Properties predicted by machine learning.

With ML-DFT (LDA), we obtain for SnIn₇Ce₁₄Ba₂Ge₁₆ (#6) an incompressibility of 66 GPa.
With ML-DFT-r2SCAN, we obtain for V₅PS₃ (#5) an incompressibility of 109 GPa.